Rough figures, taken from calculations and perturbed at random

## Si, chromium-germanium pair (Cr_i–Ge_Si)
approximate DFT-HSE06 results
complex binding energy (Fermi level in the middle of the gap, positive = bound): 0.29 eV

## HfO2 (space group P21/c), Fe migration by the interstitial mechanism, monoclinic, charge +3, unpaired electrons: 3
approximate DFT-r2SCAN results
remark: If the spin changes on the way, to 5 unpaired electrons, the barrier in r2SCAN could be as low as 3.09 eV; If the spin changes on the way, to 5 unpaired electrons, the barrier in HSE06 could be as low as 2.86 eV
3D migration barrier: 3.62 eV

## alpha-Al2O3 (space group R-3c, No. 167), zirconium-silicon pair (Zr_Al–Si_Al)
approximate DFT-HSE06 results
complex binding energy (Si_Al⁻ + Zr_Al⁻ ⇌ (Si_Al-Zr_Al)²⁻, positive = bound): 1.52 eV

## ordered Hf0.5Zr0.5O2 (space group Pc, No. 7), tantalum-lanthanum pair (Ta_Hf–La_Hf), an ordered alloy
approximate DFT-HSE06 results
remark: some electrons of La_Hf–Ta_Hf(-3) may be the host's own
(2-/3-) CTL above the VBM: 6.07 eV

## zircon-type HfSiO4, titanium-fluorine pair (Ti_Hf–F_O)
approximate DFT-HSE06 results
(-/3-) CTL above the VBM: 6.45 eV

## GaN, La_i migration, +3 charge state
approximate DFT-HSE06 results
remark: In r2SCAN a form with the displaced host atom further from the guest, or the host further rearranged, lies up to 0.8 eV below the lowest compact form
migration energy barrier Em parallel to the (0 0 1) plane: 1.21 eV

## bixbyite In2O3 (space group Ia-3), Mg on In's site
approximate DFT-HSE06 results
acceptor ionization energy (0/-): 0.73 eV

## InGaZnO4 (space group P2/m, No. 10), vacancy-magnesium pair (V_In–Mg_Zn), an ordered alloy
approximate DFT-HSE06 results
remark: the host may rearrange around Mg_Zn–v_In(0); Mg_Zn–v_In can rearrange into a lower defect; the host may rearrange around v_In(0)
complex binding energy (neutral defects, positive = bound): -0.31 eV

## β-Ga2O3 (space group C2/m), interstitial H
approximate DFT-HSE06 results
remark: at or just beyond a band edge in HSE06
(+/-) CTL above the VBM: 4.67 eV

## 4H-SiC, vanadium at the silicon position complexed with a carbon-on-silicon antisite
approximate DFT-HSE06 results
complex binding energy (C_Si⁰ + vanadium_Si⁺ ⇌ (C_Si-vanadium_Si)⁺, positive = bound): 0.47 eV

## α-quartz SiO2, nitrogen-magnesium pair (N_O–Mg_Si)
approximate DFT-HSE06 results
remark: Mg_Si–N_O(-3) may not be converged; Mg_Si–N_O can rearrange into a lower defect
(2-/3-) CTL below the CBM: 2.74 eV

## ZnSe (space group F-43m), Ru migration by the interstitial mechanism, zinc-blende, charge 0, unpaired electrons: 2
approximate DFT-r2SCAN results
3D migration barrier: 1.24 eV

## ZnS (space group F-43m), Pt migration by the interstitial mechanism, zinc-blende, charge 0
approximate DFT-r2SCAN results
3D migration barrier: 1.13 eV

## zinc-blende Si0.5Ge0.5, arsenic-arsenic pair (As_Si–As_Si), an ordered alloy
approximate DFT-HSE06 results
remark: As_Si–As_Si(+2) can rearrange into a lower defect; As_Si–As_Si can rearrange into a lower defect
complex binding energy (Fermi level in the middle of the gap, positive = bound): -0.63 eV

## BN (space group P63/mmc, No. 194), diffusion of the F_N-V_N complex, hexagonal, +3 charge state
approximate DFT-r2SCAN results
remark: r2SCAN's barrier changed by -0.39 eV from the smaller supercell to the larger, so it may not be converged in the cell's size; The guest and the vacancy have formal charges of one sign, so they may repel, and be kept together only by the definition; At the highest saddle the closed shell isn't the lowest electronic state
3D migration barrier: 3.95 eV

## A-type La2O3, vacancy-silicon pair (V_O–Si_La)
approximate DFT-HSE06 results
(3+/2+) CTL above the VBM: 3.55 eV